Values estimated by a neural network for known or invented materials (not first-principles results)

PbAg2Se2S in Cmc2_1 was studied in ML-HSE06 hybrid DFT, where its predicted E_gap equals 0.1 eV.
Within ML-r²SCAN with HSE06 band edges, the WB2/InGaP2 (001) interface (remark: this method failed a lab check) is found to have a Schottky barrier Φ_n of 0.7 eV.
Within ML-r2SCAN meta-GGA, Na2KGe2PS8 in P1 is found to have an electronic part of the relative permittivity at the r²SCAN level of 4.2.
Within ML-HSE06 hybrid DFT, Sr9Mg3Sc8O24 in C2 is found to have a high-frequency dielectric constant of 3.6.
Within ML-r2SCAN meta-GGA, ordered K0.5Na0.5OF in Cm is found to have a predicted E_gap of 1.3 eV.
ZrO2(213) in I4_1/amd was studied in ML-DFT (PBEsol), where its E_surf equals 1.1 J/m².
The Sb–Mg exchange defect in Mg4SbB2 in Cmcm (charge: 0) was studied in ML-r2SCAN meta-GGA, where its site-exchange energy for two neighboring atoms equals 2.7 eV.
Within ML-r2SCAN meta-GGA, Ba6Rb2Sb5HTe(001) in I4/mcm is found to have an ionization potential of 2.4 eV.
Within ML-r2SCAN meta-GGA, K2Co3S4 in Fmmm is found to have a B_0 of 28 GPa.
Within ML-r2SCAN meta-GGA, Mo3Sb2Te3 in C2/m is found to have a ΔH_f of -0.2 eV/atom.
1L-SnO supported on Sn (100) was studied in ML-r²SCAN+rVV10, where its unrelaxed interfacial cleavage energy equals 0.4 J/m².
Within ML-r²SCAN+rVV10, averaged at 300 K, Ga2MgNF5 in P2/m is found to have an average hole effective mass of 3 m_e.
V2Bi2S5 in I-4 was studied in ML-HSE06 hybrid DFT, where its predicted E_gap equals 0.5 eV.
Be2Mg15Sr3Si2P16 in P-3m1 was studied in ML-r2SCAN meta-GGA, where its ΔH_f equals -0.8 eV/atom.
Within ML-r²SCAN+rVV10, a film of Co (0001) [P6_3/mmc] on Pt2Si (101) [I4/mmm] (remark: this method failed a lab check) is found to have an ideal work of separation (W_sep) of 3.2 J/m².
1L-HfSe2 supported on Al (111) was studied in ML-r²SCAN+rVV10 with HSE06 band edges (remark: this method failed a lab check), where its Schottky barrier Φ_n equals 0.2 eV.